Estimated by a model fitted to DFT

Pnnm PtGe2(110) on R-3m KSmS2(10-14)
functional: ML-predicted r²SCAN+rVV10
remark: this method failed a lab check: work of separation
work of separation: 0.7 J/m²

Cr<sub>3</sub>C(011)/Bi<sub>2</sub>SiO<sub>5</sub>(110) stack
functional: ML-predicted r²SCAN+rVV10
remark: this method failed a lab check: work of separation
work of separation: 2.7 J/m²

P4/mmm NbIr(101) on I41/a CaZnF4(101)
functional: ML-predicted r²SCAN+rVV10
remark: this method failed a lab check: work of separation
work of separation: 1.8 J/m²

Cmcm ScSi(001) on Pm-3m VIr3(100)
functional: ML-predicted r²SCAN+rVV10
work of separation: 4.4 J/m²